Surrogate-model predictions

[estimated r2SCAN+rVV10] B2 TiTc(110) on a cubic hafnium oxide (110) substrate (remark: this method failed a lab check: work of separation): work of interfacial separation = 2.15 J/m²
[estimated r2SCAN+rVV10] tetragonal ditantalum silicide (101) on a hexagonal carbon(0001) substrate: work of interfacial separation = 0.7 J/m²